Estimates for ideal, clean interfaces

Within surrogate r2SCAN+rVV10, Cmc21 Rb2Se3(110) on R-3m Ba2NF(0001) is found to have a work of separation W_sep of 0.55 J/m^2.
Within surrogate r2SCAN+rVV10, Al(111)/B-terminated MgB2(10−14) (aluminium diboride structure) (remark: this method has passed no lab check, and failed one on pairs that react) is found to have a work of separation W_sep of 1.66 J/m^2.
Within surrogate r2SCAN+rVV10, Pnma K2SO4(001) on F-43m ZnS(110) is found to have a work of separation W_sep of 0.28 J/m^2.
the P6_3/mmc Dy(0001)/P-3m1 CaZn2As2(0001) interface was studied in surrogate r2SCAN+rVV10 (remark: this method failed a lab check: work of separation), where its work of separation W_sep equals 2.1 J/m^2.
Within surrogate r2SCAN+rVV10, the P6_3/mmc Zr2N2S(0001)/Pnma SrCaSi(001) interface is found to have a work of separation W_sep of 1.05 J/m^2.
Within surrogate r2SCAN+rVV10, the P-3m1 PtTe2(0001)/P6_3mc PbI2(0001) [4H polytype] interface (remark: this method failed a lab check: work of separation) is found to have a work of separation W_sep of 0.2 J/m^2.
Within surrogate r2SCAN+rVV10, the I4/mmm SrGa4(103)/Pnma IrGe(011) interface is found to have a work of separation W_sep of 2.1 J/m^2.
I4/mmm HfH2(101) on P4/nmm BiOBr(001) was studied in surrogate r2SCAN+rVV10 (remark: this method failed a lab check: work of separation), where its work of separation W_sep equals 0.45 J/m^2.
the P6/mmm YB2(10-11)/P-6m2 TaN(10-11) interface was studied in surrogate r2SCAN+rVV10, where its work of separation W_sep equals 2.93 J/m^2.
the C2/m Nb2Se(001)/P6_3/mmc Tc(10-10) interface was studied in surrogate r2SCAN+rVV10, where its work of separation W_sep equals 2.49 J/m^2.
the P6/mmm AlB2(0001)/Pm-3m LuMg(110) interface was studied in surrogate r2SCAN+rVV10, where its work of separation W_sep equals 3.92 J/m^2.
Within surrogate r2SCAN+rVV10, I4/mcm Ta5Si3(110) on P63/mmc Ru(0001) is found to have a work of separation W_sep of 4.98 J/m^2.
Within surrogate r2SCAN+rVV10, the I4/m Nb5Te4(110)/P6_3/mmc Mo2GaC(10-10) interface is found to have a work of separation W_sep of 0.96 J/m^2.
Within surrogate r2SCAN+rVV10, Fm-3m TaN(100) on P63/mmc Os(0001) is found to have a work of separation W_sep of 4.32 J/m^2.
Within surrogate r2SCAN+rVV10, the I4/mmm TiAl3(112)/P4/mbm Hf3Si2(110) interface is found to have a work of separation W_sep of 3.46 J/m^2.
Within surrogate r2SCAN+rVV10, Pm-3m BaSnO3(110) on Fm-3m Ba2MgWO6(110) is found to have a work of separation W_sep of 1.21 J/m^2.
Within surrogate r2SCAN+rVV10, the P6_3/mmc K3P(10-10)/I4/mmm KAgO(101) interface is found to have a work of separation W_sep of 0.47 J/m^2.
Within surrogate r2SCAN+rVV10, P-62m TaN(10-11) on P63/mmc Ti2GaC(0001) is found to have a work of separation W_sep of 4.24 J/m^2.
the P6_3/mmc Re(10-10)/P6_3/mmc Ti3AlC2(0001) interface was studied in surrogate r2SCAN+rVV10, where its work of separation W_sep equals 5.38 J/m^2.
the P4/mmm MnPt(101)/Pm-3m NbIr3(111) interface was studied in surrogate r2SCAN+rVV10, where its work of separation W_sep equals 4.79 J/m^2.
Within surrogate r2SCAN+rVV10, the R-3c InF3(10-14)/Fm-3m RbH(110) interface is found to have a work of separation W_sep of 1.65 J/m^2.
Within surrogate r2SCAN+rVV10, the Cmcm TaB(001)/Pnnm PtO2(010) interface (remark: this method failed a lab check: work of separation) is found to have a work of separation W_sep of 5.67 J/m^2.
the Fm-3m BaO(100)/P-31m SrSb2O6(10-12) interface was studied in surrogate r2SCAN+rVV10, where its work of separation W_sep equals 1.15 J/m^2.
Within surrogate r2SCAN+rVV10, the Fm-3m Li3Sb(110)/Pnma Ca3SiO(001) interface is found to have a work of separation W_sep of 0.85 J/m^2.
Pm-3m NdZn(110) on F-43m ZnS(110) was studied in surrogate r2SCAN+rVV10 (remark: this method failed a lab check: work of separation), where its work of separation W_sep equals 1.89 J/m^2.
the P4/mmm NbIr(100)/Pnma Ca3AsN(100) interface was studied in surrogate r2SCAN+rVV10 (remark: this method failed a lab check: work of separation), where its work of separation W_sep equals 2.47 J/m^2.
Within surrogate r2SCAN+rVV10, Fd-3m NdMg2(110) on Fm-3m Co2MnSn(100) is found to have a work of separation W_sep of 3.12 J/m^2.
Pd(001)/Ti-terminated Ti5Si3(10−11) (Mn5Si3 structure) was studied in surrogate r2SCAN+rVV10 (remark: this method has passed no lab check, and failed one on pairs that react), where its work of separation W_sep equals 4.96 J/m^2.
R-3m Bi4Se3(0001) on Cmcm NiB(111) was studied in surrogate r2SCAN+rVV10, where its work of separation W_sep equals 0.84 J/m^2.
the P-3m1 Ni2In3(10-10)/Pm-3m Cu3Au(111) interface was studied in surrogate r2SCAN+rVV10, where its work of separation W_sep equals 2.61 J/m^2.
Fd-3m ZrW2(100) on I4/mmm WSi2(110) was studied in surrogate r2SCAN+rVV10, where its work of separation W_sep equals 4.35 J/m^2.
Within surrogate r2SCAN+rVV10, the Pm-3m TmAu(100)/Fd-3m Ge(100) interface (remark: this method failed a lab check: work of separation) is found to have a work of separation W_sep of 2.63 J/m^2.